compound, space group, system, functional, remark, result
Cd3S2Se, Fdd2, "substitutional antimony impurity at the selenium site (Sb_Se), Δμ at the growth limit of lowest defect ΔH_f", ML-r2SCAN+rVV10 with HSE06 band edges, further charges may be stable, formation energy for E_F in the middle of the band gap 1.29 eV
MgSi(BO3)2, R-3, "B on Si's site, in the growth that favours it most", ML-r2SCAN with HSE06 band edges, further charges may be stable, formation energy for E_F in the middle of the band gap 1.92 eV
Eu2HoO6Ta, P2_1/c, "oxygen-site vacancy (V_O), Δμ at the growth limit of lowest defect ΔH_f", ML-r2SCAN with HSE06 band edges, further charges may be stable, formation energy for E_F in the middle of the band gap 1.79 eV
MgGeP2, Pna21, "P vacancy, in the growth that favours it most", ML-r2SCAN with HSE06 band edges, further charges may be stable, formation energy for E_F in the middle of the band gap 2.13 eV
MgS4Tb2, Fd-3m, "terbium-site vacancy (V_Tb), Δμ at the growth limit of lowest defect ΔH_f", ML-r2SCAN+rVV10 with HSE06 band edges, further charges may be stable, formation energy for E_F in the middle of the band gap 3.19 eV
ZnTe (zinc telluride), P6_422, nickel interstitial (Ni_i), "an ML model of the study of a defect (r2SCAN+rVV10, against HSE06's band edges)", further charges may be stable, ΔE_f of the defect at midgap under optimal growth conditions for its formation 1.20 eV
B2Ni2O5, P-1, "substitutional cesium impurity at the nickel site (Cs_Ni), Δμ at the growth limit of lowest defect ΔH_f", ML-r2SCAN with HSE06 band edges, further charges may be stable, formation energy for E_F in the middle of the band gap 4.27 eV
AlGa7O12, P-1, "gallium-site vacancy (V_Ga), Δμ at the growth limit of lowest defect ΔH_f", ML-r2SCAN with HSE06 band edges, further charges may be stable, formation energy for E_F in the middle of the band gap 5.00 eV
Hg3MgS4, I-42m, "sulfur self-interstitial (S_i), Δμ at the growth limit of lowest defect ΔH_f", ML-r2SCAN with HSE06 band edges, further charges may be stable, formation energy for E_F in the middle of the band gap 1.23 eV
Be3Se4Zn, P-43m, "hydrogen interstitial (H_i), Δμ at the growth limit of lowest defect ΔH_f", ML-r2SCAN with HSE06 band edges, further charges may be stable, formation energy for E_F in the middle of the band gap 2.26 eV
Al2P4Sr3, Pnma, hydrogen interstitial (H_i), "an ML model of the study of a defect (r2SCAN+rVV10, against HSE06's band edges)", further charges may be stable, ΔE_f of the defect at midgap under optimal growth conditions for its formation 1.11 eV
VO(PO4), P4/n, "Co on V's site, in the growth that favours it most", ML-r2SCAN+rVV10 with HSE06 band edges, further charges may be stable, formation energy for E_F in the middle of the band gap 2.64 eV
Ag3GdSe3, R-3, "substitutional palladium impurity at the silver site (Pd_Ag), Δμ at the growth limit of lowest defect ΔH_f", ML-r2SCAN with HSE06 band edges, further charges may be stable, formation energy for E_F in the middle of the band gap 0.88 eV
Ca2GeO4 (calcium orthogermanate), Pna2_1, hydrogen interstitial (H_i), "an ML model of the study of a defect (r2SCAN, against HSE06's band edges)", further charges may be stable, ΔE_f of the defect at midgap under optimal growth conditions for its formation 0.60 eV
RbTl7U2O10, P1, S on O's site, "an ML model of the study of a defect (r2SCAN, against HSE06's band edges)", further charges may be stable, ΔE_f of the defect at midgap under optimal growth conditions for its formation 1.31 eV
As7Ga8Sb, F-43m, "substitutional manganese impurity at the antimony site (Mn_Sb), Δμ at the growth limit of lowest defect ΔH_f", ML-r2SCAN with HSE06 band edges, further charges may be stable, formation energy for E_F in the middle of the band gap 0.77 eV